Machine-learning estimates, not calculations

Compound; Symmetry; Case; Functional; Remark; -2/-3 thermodynamic level below the CBM [eV]
h-BN; P63/mmc; complex of Li on the B site and a Mg atom occupying a B site; ML-estimated HSE06; shallow levels aren't counted; 1.05